Machine-learning estimates for known or invented materials (not first-principles results)

* FeCoAs2 (space group Cm): ML-DFT-r2SCAN Drude plasma frequency 2.37 eV
* Sr2Pt3As3 (space group Immm): ML-DFT-r2SCAN Drude plasma frequency 3.16 eV
* Sc13Zn14In2Ni8 (space group I4/mmm): ML-DFT-r2SCAN Drude plasma frequency 2.62 eV
* LaRuOsSi2 (space group P4/nmm): ML-DFT-r2SCAN Drude plasma frequency 3.93 eV
* La2YScCu4 (space group I-42m): ML-r2SCAN+rVV10 Drude plasma frequency 3.66 eV
* Zn8Sn2P (space group Pbam): ML-DFT-r2SCAN Drude plasma frequency 5.48 eV
* Ta6Cr6Co3Ru2C4 (space group I4/mmm): ML-DFT-r2SCAN Drude plasma frequency 1.91 eV
* LiHfRhAu (space group F-43m): ML-DFT-r2SCAN Drude plasma frequency 5.95 eV
* Ra2SrRuO6 (space group Fm-3m): ML-DFT-r2SCAN Drude plasma frequency 1.05 eV
* V2Ru5Ge (space group Pbam): ML-DFT-r2SCAN Drude plasma frequency 2.90 eV
* Nd3ScBi5 (space group P63/mcm): ML-r2SCAN+rVV10 Drude plasma frequency 3.44 eV
* Li6Au3Tl (space group P21/m): ML-DFT-r2SCAN Drude plasma frequency 3.75 eV
* Sr2LaPt (space group R3m): ML-DFT-r2SCAN Drude plasma frequency 2.22 eV
* Y4AsSb3 (space group Cmmm): ML-DFT-r2SCAN Drude plasma frequency 2.02 eV
* Sc2Mg3Hf2 (space group Cmmm): ML-DFT-r2SCAN Drude plasma frequency 3.09 eV
* CaAg3Sn (space group I4mm): ML-DFT-r2SCAN Drude plasma frequency 4.81 eV
* LaCu2Pt (space group R-3m): ML-DFT-r2SCAN Drude plasma frequency 4.15 eV
* Mn2GaSe4 (space group Fd-3m): ML-DFT-r2SCAN Drude plasma frequency 2.16 eV
* Lu2MnSiC (space group P4/mmm): ML-DFT-r2SCAN Drude plasma frequency 2.72 eV
* Cr2PdCu (space group P21/m): ML-DFT-r2SCAN Drude plasma frequency 2.83 eV
* Co3Si5 (space group C2/m): ML-r2SCAN, from the Fermi surface mean plasma frequency 3.64 eV
* Ni2CoS3 (space group P3m1): ML-DFT-r2SCAN Drude plasma frequency 3.11 eV
* LaSc2Cu (space group R-3m): ML-DFT-r2SCAN Drude plasma frequency 3.01 eV
* SiZrIr (space group Cmcm): ML-DFT-r2SCAN Drude plasma frequency 3.82 eV